{"formula": "Zr0.53Hf0.28La0.19O1.531N0.249 glass", "xc": "ML-r2SCAN+rVV10", "remark": "a learned potential made the glass", "elastic modulus (E) [GPa]": 128}
{"formula": "cubic KF (100)/tetragonal SnO2 (110)", "xc": "ML-r2SCAN+rVV10 with HSE06 band edges", "band offset VBM(KF) − VBM(SnO2) [eV]": -1.3}
{"formula": "Bi1 Ca1 Se1", "sg": "P3m1", "xc": "ML-hybrid DFT (HSE06)", "estimated bandgap energy [eV]": 0.0}
{"formula": "orthorhombic TiGe2 (010) on hexagonal WS2 (0001)", "xc": "ML-r2SCAN+rVV10", "remark": "this method failed a lab check", "separation work [J m-2]": 0.3}
{"formula": "Fe2 Ga6 Hf1 Hg6 Lu4", "sg": "P3m1", "xc": "ML-DFT (r2SCAN)", "estimated bandgap energy [eV]": 0.0}
{"formula": "Ag1 Ba1 Ge1 Li1 S4(110) surface", "sg": "P-421m", "case": "from the bulk band edges", "xc": "ML-hybrid DFT (HSE06)", "E_vac − E_VBM [eV]": 4.9}
{"formula": "Mg5 O1 S4", "sg": "I-4m2", "xc": "ML-r2SCAN+rVV10", "remark": "without LO-TO splitting", "highest-frequency Γ mode without LO–TO splitting [1/cm]": 507}
{"formula": "rhombohedral KLuS2 (0001) on rhombohedral RbErO2 (10-11)", "xc": "ML-r2SCAN+rVV10", "remark": "this method failed a lab check", "separation work [J m-2]": 0.8}
{"formula": "amorphous Si44Hf33Y23 oxide", "xc": "ML-r2SCAN+rVV10", "remark": "a learned potential made the glass", "elastic modulus (E) [GPa]": 98}
{"formula": "stack with a mixed oxide of thulium (75%) and gallium (25%) between amorphous SiO2 and amorphous HfO2", "xc": "ML-DFT (r2SCAN)", "remark": "a learned potential made the glass; this method failed a lab check; the HfO2 is largely crystalline", "threshold voltage shift [V]": -0.18}
{"formula": "stack with a mixed oxide of barium (75%) and bismuth (25%) between amorphous SiO2 and amorphous HfO2", "xc": "ML-DFT (r2SCAN)", "remark": "a learned potential made the glass; this method failed a lab check; the HfO2 is largely crystalline", "threshold voltage shift [V]": -1.30}
{"formula": "Ag3 B4 C2 O11 Sb3", "sg": "P-1", "xc": "ML-B3LYP", "electronic part of the relative permittivity (ε_el)": 3.8}
{"formula": "2L-AlGeS3", "xc": "ML-r2SCAN+rVV10", "remark": "this method failed a lab check", "interfacial work of separation [J m-2]": 0.25}
{"formula": "Ge4 Mn2 W3", "sg": "R-3m", "xc": "ML-DFT (r2SCAN)", "shear modulus G [GPa]": 95}
{"formula": "Rh", "sg": "Pm-3n", "case": "single antimony impurity atom", "xc": "ML-DFT (r2SCAN)", "E_sol relative to the pure solute element [eV]": -0.6}
{"formula": "S3 Sc1 Ta1", "sg": "C2/m", "xc": "ML-hybrid DFT (HSE06)", "estimated bandgap energy [eV]": 0.0}
{"formula": "Mo6 Ti1 V2(11-22) surface", "sg": "P-31m", "xc": "ML-DFT (r2SCAN)", "surface energy σ [J m-2]": 3.1}
{"formula": "Bi2Ti2O7", "sg": "C2/m", "case": "Cr on Ti's site, in the growth that favours it most", "xc": "ML-r2SCAN with HSE06 band edges", "remark": "further charges may be stable", "defect formation energy E^f for a mid-gap Fermi level [eV]": 0.2}
{"formula": "a-Al2O3/HfV interface, with 7 interfacial O atoms per nm²", "xc": "ML-DFT (r2SCAN)", "remark": "a learned potential made the glass", "unrelaxed W_sep [J m-2]": 2.5}
{"formula": "In1 Ti2 Zn2(201) surface", "sg": "P4/mbm", "xc": "ML-DFT (r2SCAN)", "work function Φ [eV]": 4.3}
{"formula": "Ge14Te69Se17 glass", "xc": "ML-r2SCAN with HSE06's shift", "remark": "a learned potential made the glass; this method failed a lab check", "estimated Tauc bandgap E_g [eV]": 0.7}
{"formula": "Br7 Cs1 Ge1 Li4", "sg": "F-43m", "xc": "ML-r2SCAN+rVV10", "formation energy per atom [eV/atom]": -1.5}
{"formula": "Cd1 P1 Sb1 Sn1", "sg": "Cc", "case": "In_Cd defect", "xc": "ML-r2SCAN+rVV10 with HSE06 band edges", "remark": "further charges may be stable", "(0/+1) defect level above the top of the valence band [eV]": 0.6}
{"formula": "ordered Mg0.2Zn0.8Te", "sg": "R3m", "case": "migration of the Zn vacancy, ion charge: 2, path: the easiest", "xc": "ML-HSE06 on a learned potential's paths", "E_mig [eV]": 1.2}
{"formula": "Ca1 Mg1 Rh2 Sn2", "sg": "P4mm", "xc": "ML-r2SCAN+rVV10", "shear modulus G [GPa]": 31}
{"formula": "film of rhombohedral Bi3Se4 (0001) on orthorhombic MoO3 (100)", "xc": "ML-r2SCAN+rVV10 with HSE06 band edges", "remark": "this method failed a lab check", "electron injection barrier [eV]": 0.3}
{"formula": "Lu1 Nb1 O4(10-1) surface", "sg": "C2/c", "case": "from the bulk band edges", "xc": "ML-DFT (r2SCAN)", "E_vac − E_VBM [eV]": 6.8}
{"formula": "Be3 Cd1 Se4", "sg": "P-43m", "xc": "ML-DFT (r2SCAN)", "estimated bandgap energy [eV]": 3.0}
{"formula": "non-crystalline Fe89B9C2", "xc": "ML-DFT (r2SCAN)", "remark": "a learned potential made the glass", "formation energy relative to the pure elements [eV/atom]": 0.1}
{"formula": "Ga8 In3 Mn1 Sb12", "sg": "P1", "xc": "ML-r2SCAN+rVV10", "shear modulus G [GPa]": 22}
{"formula": "In0.5625Ga0.4375As/Al0.5625Ga0.4375As0.75P0.25 on Al0.25Ga0.75As(001)", "xc": "ML-HSE06 + SOC", "remark": "this method failed a lab check", "band offset CBM(Al0.5625Ga0.4375As0.75P0.25) − CBM(In0.5625Ga0.4375As) [eV]": 0.6}
{"formula": "InAs0.9375P0.0625/In0.375Ga0.625As0.8125Sb0.1875 on InP(001)", "xc": "ML-HSE06 + SOC", "remark": "this method failed a lab check", "band offset CBM(In0.375Ga0.625As0.8125Sb0.1875) − CBM(InAs0.9375P0.0625) [eV]": 0.2}